At the ML-r²SCAN+rVV10 level, Sr2Zn3Bi4 (Cmce) shows a worst-axis resistivity scaling figure of merit ρ_0 × λ of 90 ×10⁻¹⁶ Ω m².
According to ML-r2SCAN, Sr4CaMg3 (R3m) has a worst-axis resistivity scaling figure of merit ρ_0 × λ of 23.1 ×10⁻¹⁶ Ω m².
At the ML-r2SCAN level, TaCo5 (Cmmm) shows a worst-axis resistivity scaling figure of merit ρ_0 × λ of 18.1 ×10⁻¹⁶ Ω m².
At the ML-r2SCAN level, Zn2Cu3Ni2W (Pmmn) shows a worst-axis resistivity scaling figure of merit ρ_0 × λ of 25.0 ×10⁻¹⁶ Ω m².